Learned estimates of DFT results for known or invented materials (not simulated directly).

| formula | space group | case | theory | remark | result |
|---|---|---|---|---|---|
| Sr₄NiTaO₈ | Cmmm | (311) surface plane | ML-r²SCAN+rVV10 | - | valence band maximum below the vacuum level 4.22 eV |
| junction between K₀.₅Ag₀.₅Ta₀.₇₅Nb₀.₂₅O₃ and Ba₀.₅Ca₀.₅Hf₀.₅Ti₀.₅O₃ grown on CaHf₀.₂₅Ti₀.₇₅O₃(001) | - | - | an ML model of a dielectric-dependent hybrid + spin-orbit coupling | this method failed a lab check | conduction band discontinuity ΔE_c (positive if higher in Ba₀.₅Ca₀.₅Hf₀.₅Ti₀.₅O₃) 0.87 eV |
| IrPtRhO₄ | Imma | - | ML-r²SCAN+U | - | formation enthalpy -0.68 eV per atom |
| Rb₂LiFeP₂ | Ibam | - | ML-r²SCAN+rVV10 | - | estimated energy band gap 0.79 eV |
| amorphous 57ZrO₂-43PbO (mol%) | - | - | ML-r2SCAN meta-GGA | a learned potential made the glass | dielectric constant κ (static) 22.9 |
| amorphous 88.3TeO₂-11.7La₂O₃ (mol%) | - | - | ML-r²SCAN+rVV10 | a learned potential made the glass | E 43.9 GPa |
| junction between β-Ga₁.₇₅Al₀.₂₅O₃ and β-Al₂O₃ grown on β-Al₀.₇₅In₀.₅Ga₀.₇₅O₃(010) | - | - | an ML model of a dielectric-dependent hybrid + spin-orbit coupling | this method failed a lab check | conduction band discontinuity ΔE_c (positive if higher in β-Al₂O₃) 1.74 eV |
| Co₅₆P₂₅Mg₁₉ glass | - | - | ML-r2SCAN meta-GGA | a learned potential made the glass | density 6.05 g cm⁻³ |
| amorphous 70.1SiO₂-25.3B₂O₃-4.5Li₂O (mol%) | - | - | ML-r²SCAN+rVV10 | a learned potential made the glass | E 46.6 GPa |
| Ge5C3O2 | C2/m | - | ML-r2SCAN meta-GGA | - | bulk modulus 98 GPa |
| two-layer CoNiSe₄ slab | - | - | ML-r²SCAN+rVV10 | this method failed a lab check | work of separation 0.686 J/m2 |
| Mo₃Pt | P2/c | - | ML-r²SCAN, from the Fermi surface | - | mean free-carrier plasma frequency ω_pl 4.79 eV |
| BaCaZr₂O₆ | I4mm | (213) surface plane | an ML model of the study of adsorption in HSE06+D4 (starting from r²SCAN's structures) | - | ΔE_ads(H₂O) at the HSE06-D4 level -1.10 eV |
| I4/mmm Cs2HgO2(101) on P42/mnm SnO2(100) | - | - | ML-r²SCAN+rVV10 with HSE06 band edges | - | valence band discontinuity ΔE_v (positive if higher in Cs₂HgO₂) 2.76 eV |
| HfPt₃/ZnS (001) Schottky junction | - | - | ML-r2SCAN meta-GGA | - | areal energy density of the interface 1.38 J/m2 |
| AlVBr5 | Imma | - | ML-r²SCAN+U and HSE06 | - | static relative permittivity 4.55 |
| amorphous Sb₂₂Ge₅Se₄₆S₂₇ | - | - | ML-r²SCAN with HSE06's shift | a learned potential made the glass; this method failed a lab check | estimated Tauc band gap 1.47 eV |
| amorphous La44B23Al33 | - | - | ML-r2SCAN meta-GGA | a learned potential made the glass | density 5.08 g cm⁻³ |
| Ca₂N/monolayer SnS₂ | - | - | ML-r²SCAN+rVV10 with HSE06 band edges | this method failed a lab check | n-SBH 0.14 eV |
| F-43m GaP(111)B on C2/m Y2Si2O7(110) | - | - | ML-r²SCAN+rVV10 | this method failed a lab check | work of separation 0.93 J/m2 |
| amorphous Ge₁₉As₁₀S₅₇Se₁₄ | - | - | ML-r²SCAN+D3 | a learned potential made the glass | form. energy -0.16 eV per atom |
| Ni3Sn2Sb | P63/mmc | - | ML-r2SCAN meta-GGA | - | bulk resistivity at room temperature 8.8 μΩ cm |
| amorphous Si₁₉As₂₁Ge₃₄Se₂₆ | - | - | ML-r2SCAN meta-GGA | a learned potential made the glass | dielectric constant κ (static) 15.7 |
| amorphous Ni83Zr12B5 | - | - | ML-r2SCAN meta-GGA | a learned potential made the glass; the modulus is about 15% above a fully relaxed glass's | E 122 GPa |
| La2O2(SeO4) | C2/c | - | ML-r2SCAN meta-GGA | - | static relative permittivity 14.6 |
| Hf₀.₈Ga₀.₂O₁.₉/GaN interface | - | - | ML-r²SCAN with hybrid band edges | a learned potential made the glass; this method failed a lab check | conduction-edge offset (Hf₀.₈Ga₀.₂O₁.₉ relative to GaN) 1.75 eV |
| N solute in Mo at 700 K | - | - | ML-r2SCAN meta-GGA | - | Gibbs energy of GB segregation -2.12 eV |
| RbZn₂(FeO₃)Cl₂ | R32 | V_{Rb} defect, in the growth limit that most favours this defect | ML-r²SCAN with HSE06 band edges | further charges may be stable | formation energy with the Fermi level at midgap 0.94 eV |
| YAgO₂ | P2₁/c | - | ML-r2SCAN meta-GGA | - | estimated energy band gap 1.70 eV |
| BaZr₄N₆ | Cmcm | (010) surface plane | ML-r2SCAN meta-GGA | - | γ_surf 1.18 J/m2 |
| BaMoO₄ (barium molybdate) | P2₁/c | - | ML-r2SCAN meta-GGA | - | mean linear CTE at room temperature 14.8 ppm/°C |
| Nb₄N₅/ZnS (110) Schottky junction | - | - | ML-r2SCAN meta-GGA | - | areal energy density of the interface 1.46 J/m2 |